ML estimates (not simulated directly)

orthorhombic MoZn [Pmma, no. 51] was studied in ML-r²SCAN, where its intrinsic resistivity at 300 K equals 18.9 uOhm cm.

Within ML-r²SCAN, orthorhombic Y12HgGe3PtAu9 [Pmm2, no. 25] is found to have an intrinsic resistivity at 300 K of 65 uOhm cm.

rhombohedral AlCo2Tc5Pd3 [R-3m, no. 166] was studied in ML-r²SCAN, where its intrinsic resistivity at 300 K equals 47 uOhm cm.

Within ML-r²SCAN, monoclinic Hf27ScNO7 [Cm, no. 8] is found to have an intrinsic resistivity at 300 K of 97 uOhm cm.

orthorhombic YCo [Cmcm, no. 63] was studied in ML-PBEsol with spin–orbit coupling, where its intrinsic resistivity at 300 K equals 63 uOhm cm.

Within ML-GGA-PBEsol, monoclinic FeAsSe2S3 [P2_1/m, no. 11] is found to have an intrinsic resistivity at 300 K of 121 uOhm cm.

orthorhombic Fe4Si2Ni3B6 [Cmmm, no. 65] was studied in ML-r²SCAN, where its intrinsic resistivity at 300 K equals 38.8 uOhm cm.

Within ML-r²SCAN, trigonal Mg2ReNi6H9 [P-31m, no. 162] is found to have an intrinsic resistivity at 300 K of 27.1 uOhm cm.

Within ML-r²SCAN, tetragonal ScZn2Cu18Sn3Ge5 [P-42m, no. 111] is found to have an intrinsic resistivity at 300 K of 16.6 uOhm cm.

monoclinic Ca13Al8Si4F6 [Cm, no. 8] was studied in ML-r²SCAN, where its intrinsic resistivity at 300 K equals 96 uOhm cm.

Within ML-r²SCAN, hexagonal Tb2Ni6PAl9 [P6/mmm, no. 191] is found to have an intrinsic resistivity at 300 K of 15.5 uOhm cm.

ZrSc3N4 [Cmmm] was studied in ML-GGA-PBEsol, where its intrinsic resistivity at 300 K equals 10.1 uOhm cm.

cubic YIn7 [Fm-3m, no. 225] was studied in ML-r²SCAN, where its intrinsic resistivity at 300 K equals 22.8 uOhm cm.

Within ML-GGA-PBEsol, monoclinic Sr6GaN2 [C2/m, no. 12] is found to have an intrinsic resistivity at 300 K of 53 uOhm cm.

cubic NbHf [Fm-3m, no. 225] was studied in ML-GGA-PBEsol, where its intrinsic resistivity at 300 K equals 27.9 uOhm cm.

Within ML-r²SCAN, Y3NpN2 [P31c] is found to have an intrinsic resistivity at 300 K of 96 uOhm cm.